{"formula": "AgAs₂IrLa(102) surface", "sg": "P4/nmm", "xc": "ML-RPBE", "O adsorption energy (RPBE) [eV]": -0.10}
{"formula": "NbGa3B2", "sg": "P2/c", "case": "(013) surface", "xc": "an ML model of the study of adsorption in HSE06 (starting from r2SCAN's structures)", "sulfur adsorption energy calculated with the HSE06 hybrid functional [eV]": -1.59}
{"formula": "Ga₃Gd₉Ni₃O₄₅S₈(10-2) surface", "sg": "P-1", "xc": "ML-r²SCAN", "r2SCAN-calculated adsorption energy E_ads for H₂O [eV]": -1.27}
{"formula": "In₃MgTi₅(11-20) surface", "sg": "P6₃/mcm", "xc": "an ML model of the study of adsorption in HSE06+D4 (starting from r2SCAN's structures)", "energy of adsorption of sulfur from D4-corrected HSE06 [eV]": -3.67}
{"formula": "Tl2HgSnSe4", "sg": "I-42m", "case": "(110) surface", "xc": "ML-r²SCAN", "DFT-r2SCAN adsorption energy of atomic chlorine [eV]": 0.11}
{"formula": "GeN(100) surface", "sg": "Fm-3m", "xc": "an ML model of the study of adsorption in HSE06 (starting from r2SCAN+rVV10's structures)", "oxygen adsorption energy calculated with the HSE06 hybrid functional [eV]": 1.36}
{"formula": "TaPdTe5", "sg": "Cmcm", "case": "(112) surface", "xc": "ML-RPBE", "H adsorption energy (RPBE) [eV]": 0.36}
{"formula": "Fe₂Si₂Y(103) surface", "sg": "I4/mmm", "xc": "ML-r²SCAN", "DFT-r2SCAN adsorption energy of atomic hydrogen [eV]": -0.26}
{"formula": "CdInSbTe(20-1) surface", "sg": "Cc", "xc": "an ML model of the study of adsorption in HSE06 (starting from r2SCAN's structures)", "hydrogen adsorption energy calculated with the HSE06 hybrid functional [eV]": 0.80}
{"formula": "Be₂Ge₄Sc₃Ti₂(01-11) surface", "sg": "P3", "xc": "ML-RPBE", "O adsorption energy (RPBE) [eV]": -2.78}
{"formula": "Zr2Ir2Hg", "sg": "P4/mbm", "case": "(110) surface", "xc": "an ML model of the study of adsorption in HSE06+D4 (starting from r2SCAN's structures)", "energy of adsorption of hydrogen from D4-corrected HSE06 [eV]": -0.96}
{"formula": "AlMg₃N(100) surface", "sg": "Pm-3m", "xc": "ML-BEEF-vdW, on RPBE's structures", "ΔE_ads of N* (DFT, BEEF-vdW) [eV]": -1.05}
{"formula": "LaPd2In", "sg": "P63/mmc", "case": "(10-12) surface", "xc": "ML-RPBE", "H adsorption energy (RPBE) [eV]": -0.27}
{"formula": "AlLi₂O₄(001) surface", "sg": "C2/c", "xc": "an ML model of the study of adsorption in HSE06+D4 (starting from r2SCAN+rVV10's structures)", "ΔE_ads(CO) at the HSE06-D4 level [eV]": -0.94}
{"formula": "CuHfPd₂Tl₂(0001) surface", "sg": "P-3m1", "xc": "ML-RPBE", "HCOO adsorption energy (RPBE) [eV]": -0.46}
{"formula": "Ti4VMn5", "sg": "P-43m", "case": "(331) surface", "xc": "ML-BEEF-vdW, on RPBE's structures", "BEEF-vdW adsorption energy of CO [eV]": -2.55}